Surrogate-model predictions

{"compound": "HfO2", "space_group": "Pca21", "system": "Al on the Hf site next to a Be_i interstitial", "method": "ML-estimated HSE06", "remark": "shallow levels aren't counted", "transition level below conduction band (+2/+1) [eV]": 5.7}
{"compound": "wurtzite GaN", "space_group": "P63mc", "system": "Mn atom at an interstitial site paired with a Mn atom at an interstitial site", "method": "ML-HSE06", "remark": "shallow levels aren't counted", "E_C − ε(0/-1) [eV]": 0}